Estimates, from a fitted model

For each compound: ML-estimated Debye characteristic temperature [K]; ML-estimated formation enthalpy [eV/atom]
PdSeO = 230 -0.46
LuIrC<sub>2</sub> = 330 -0.44
Na<sub>2</sub>Cu<sub>4</sub>Se<sub>3</sub> = 220 -0.57
Cs<sub>2</sub>CrSnTe<sub>5</sub> = 120 -0.67
RbCrB<sub>2</sub>As<sub>2</sub>O<sub>10</sub> = 410 -2.1
Sr5Bi3 = 170 -1.0
Nb<sub>0.16</sub>Zr<sub>0.84</sub> = 240 -0.03
Ce<sub>2</sub>Ni<sub>12</sub>P<sub>7</sub> = 410 -0.8
Cd4BeTe5 = 180 -0.47
SmPtPb = 200 -0.9
K<sub>0.2375</sub>Tl<sub>0.7125</sub>Ni<sub>1.86</sub>Se<sub>2</sub> = 180 -0.39
CeMnGa4SiNi2 = 330 -0.50
PrB2Pd2C = 380 -0.55
NPt3Zn (Pm-3m) = 220 -0.12
Ce<sub>2</sub>Ho<sub>2</sub>In<sub>5</sub>Ga<sub>2</sub>Pb = 210 -0.58
Cl2Ir2O7 = 220 -0.48